A fitted model's guesses for known or invented materials (not simulated directly):

CaGdGa5B4O16 (space group R32) by ML-r2SCAN shifted to the HSE06 gap+SOC → n_∞ 1.8
Bi2CoTcO6 (bismuth cobalt technetium oxide) (space group C2/c) by ML-r2SCAN+U shifted to the HSE06 gap → n_∞ 2.6